Ag2ZnSiSe2Te2 (space group Fmm2), (100) surface, from the bulk band edges | ML-r2SCAN meta-GGA | ionization potential 5.15 eV
Ni4Ge2Mo3O18 (space group Cmce), (010) surface, from the bulk band edges | ML-HSE06 hybrid DFT | ionization potential 8.75 eV
Ba2ErCl7 (100) surface (space group P2_1/c), from the bulk band edges | ML-r²SCAN+rVV10 (remark: 4f levels left out) | ionization potential 7.26 eV
RbBiNb2O7 (100) surface (space group Pmc2_1), from the bulk band edges | ML-HSE06 hybrid DFT | ionization potential 5.61 eV
BeSc2GeS6 (12-1) surface (space group P2_1/c), from the bulk band edges | ML-HSE06 hybrid DFT | ionization potential 6.89 eV
SnS3 (100) surface (space group Aea2), from the bulk band edges | ML-r²SCAN+rVV10 | ionization potential 5.26 eV
germanium diarsenide (GeAs2) (space group P2_1/c), (001) facet, from the bulk band edges | ML-r2SCAN meta-GGA | ionization potential 5.11 eV
scandium tantalate (ScTaO4) (space group C2/c), (11-1) facet, from the bulk band edges | ML-HSE06 hybrid DFT | ionization potential 6.97 eV
C20H12Cd3N14F6 (11-1) surface (space group P-1), from the bulk band edges | ML-HSE06 hybrid DFT | ionization potential 7.40 eV
gallium antimonate (GaSbO4) (space group I4_1md), (112) facet, from the bulk band edges | ML-r2SCAN meta-GGA | ionization potential 7.96 eV
SeB12N2 (011) surface (space group Imma), from the bulk band edges | ML-HSE06 hybrid DFT | ionization potential 6.52 eV
Gd6PuNpBr8O8 (010) surface (space group P-1), from the bulk band edges | ML-r²SCAN+rVV10 | ionization potential 3.79 eV
ordered Cd0.5Zn0.5Se (11-20) surface (space group P3m1), from the bulk band edges | ML-r²SCAN+rVV10 | ionization potential 5.83 eV
zinc silicate (Zn2SiO4) (space group I-42d), (110) facet, from the bulk band edges | ML-r2SCAN meta-GGA | ionization potential 8.62 eV
orthorhombic calcium metaplumbate (101) surface, from the bulk band edges | ML-r2SCAN meta-GGA | ionization potential 5.83 eV
Sr2SiSe4 (110) surface (space group Ama2), from the bulk band edges | ML-HSE06 hybrid DFT | ionization potential 6.59 eV
bismuth oxide (Bi2O3) (space group P2_1/c), (10-1) facet, from the bulk band edges | ML-r2SCAN meta-GGA | ionization potential 5.04 eV
lanthanum gallate (LaGaO3) (space group Pnma), (001) facet, from the bulk band edges | ML-HSE06 hybrid DFT | ionization potential 7.16 eV
InGeSiAs (33-1) surface (space group Cc), from the bulk band edges | ML-HSE06 hybrid DFT | ionization potential 5.03 eV
Ba2Sr8SnS2O11 (110) surface (space group C2/m), from the bulk band edges | ML-HSE06 hybrid DFT | ionization potential 3.87 eV
Li8Hf2PdO10 (space group C2/m), (010) surface, from the bulk band edges | ML-HSE06 hybrid DFT | ionization potential 6.35 eV
BaRaCrF7 (001) surface (space group P2/c), from the bulk band edges | ML-r²SCAN+U | ionization potential 5.65 eV
Ba3AgHgI6 (001) surface (space group P-1), from the bulk band edges | ML-HSE06 hybrid DFT | ionization potential 5.12 eV
C13H12O3 (space group P21), (001) surface, from the bulk band edges | ML-r2SCAN meta-GGA | ionization potential 5.45 eV
MnVAsO6 (100) surface (space group P4/mmm), from the bulk band edges | ML-r²SCAN+U | ionization potential 7.07 eV
MgTa2Zn2Ge2Se4N4 (001) surface (space group I4_1/a), from the bulk band edges | ML-HSE06 hybrid DFT | ionization potential 5.42 eV
ZnAl2Se4 (space group P3m1), (01-12) surface, from the bulk band edges | ML-HSE06 hybrid DFT | ionization potential 5.67 eV
LiPO2S (space group P-1), (010) surface, from the bulk band edges | ML-r²SCAN+rVV10 | ionization potential 6.81 eV
FeVSiO5 (space group C2/c), (110) surface, from the bulk band edges | ML-HSE06 hybrid DFT | ionization potential 6.86 eV
Ru2WO6 (101) surface (space group P4_2/mnm), from the bulk band edges | ML-r²SCAN+U | ionization potential 5.21 eV
CaScO3 (001) surface (space group P-1), from the bulk band edges | ML-r²SCAN+U | ionization potential 4.84 eV
SrB4O6F2 (space group P-1), (2-21) surface, from the bulk band edges | ML-r2SCAN meta-GGA | ionization potential 8.03 eV